Estimates, from a fitted model

Table. ML-estimated room-temperature thermal conductivity [W/(m K)].
Cu0.75Ag0.2In0.25Bi0.75Te2: 0.60
HgGe2O5: 3.97
YCo3Cu2S8 (yttrium cobalt copper sulfide): 2.63
SrMgPb2O6: 2.45
HfIrSb (hafnium iridium antimonide): 7.5
Nd2Yb2Er2Si6O21: 3.48
K2Sn0.92Te0.08Cl6: 0.89
Ba17Fe16Zn8Pd4O57 (I4/m): 2.28
CaMgSiSe4: 1.33
Cd3SnO4 (cadmium tin oxide): 2.76
Ca0.999Pr0.001F2.001 (calcium praseodymium fluoride): 9.5
PdSe0.77Te1.23: 16.6
CrOH: 7.2
KSm3F10 (potassium samarium fluoride): 1.94
EuAl2As2 (europium aluminum arsenide): 6.0
MnSbSe2: 1.76